# Learned estimates of DFT results for possibly hypothetical materials (not first-principles results)

| compound | space group | theory | result |
|---|---|---|---|
| Hf6Ir2Au | Immm, #71 | ML-r2SCAN | rms Fermi velocity 1.97 ×10⁵ m/s |
| Hf8Mn2RhS3 | P-6m2, #187 | ML-r2SCAN | elastic constant (C33) 219 GPa |